About these data: all values are estimated by a machine-learned model of the named method and are neither calculated nor measured. Some random noise has been added.

Note that the ML-predicted r2SCAN bulk-to-interface segregation energy for an extra Mo atom between lattice sites at the interface of Si (001) with an overlayer of Re<sub>2</sub>P (relaxed from COD 9009204) (remark: an idealized interface) is -2.80 eV.
Question: For germanium (Ge) containing one Ag atom in an interstitial position attached to a single BiV defect, what is the interstitial binding energy (relative to the existing neutral cluster and a distant neutral interstitial, positive if bound) in ML-predicted HSE06? Answer: 3.0 eV.
Estimated pairing energy (positive means attraction) for neutral defects for a pair made of interstitial nickel and gold at a substitutional site in C (Fd-3m, #227) (ML-predicted HSE06): 4.66 eV.
The ML-predicted r²SCAN+rVV10 prediction for the relaxed work of separation (impurity left on the energetically preferred surface) of Au (111) on C40-type TaSi<sub>2</sub> (10-11) with B impurities at 6.3e14 cm⁻² trapped beneath the film (remark: this method has passed no lab check, and failed one on pairs that react) is about 2.1 J/m^2.
Method: ML-predicted r2SCAN; property: work of separation (relaxed, with the impurity staying on whichever surface gives the lower energy); structure: Au (111) in contact with rock salt-type NbN (001) across an interface containing Si at 12.2 atoms per nm² (remark: not checked against measurements); value: 1.0 J/m^2.
Question: For a complex of a cobalt interstitial defect and a substitutional tellurium impurity at the sulfur site (Coᵢ–Te_{S}) in 2H-molybdenum disulfide (P6₃/mmc), what is the binding energy of the complex for neutral pair from neutral constituents (> 0 is attractive) in ML-predicted HSE06? Answer: 0.2 eV.
For the work of separation after relaxation for Pb (001) deposited over Cl at a coverage of 1.33 ML on molybdenum disilicide-type WSi<sub>2</sub> (110) (remark: not checked against measurements), the ML-predicted r2SCAN value is 0.86 J/m^2.
We report the ML-predicted r²SCAN+rVV10 impurity-modified work of separation for the Cu<sub>3</sub>Au (111)/Al-terminated 211 MAX-type Ti<sub>2</sub>AlN (0001) boundary decorated with 8.1e14 N atoms per square centimetre (remark: this method has passed no lab check, and failed one on pairs that react) as 1.93 J/m^2.
Here the E_b (neutral defects, > 0 is attractive) for antimony substituting for oxygen neighboring palladium substituting for zinc in ZnO is given by ML-predicted HSE06 as about 3.2 eV.
Question: For Si containing one Ti atom in an interstitial position attached to the dopant-decorated vacancy S2V, what is the trap binding energy (last interstitial only, all species neutral, positive if trapped) in ML-predicted HSE06? Answer: about 2.11 eV.
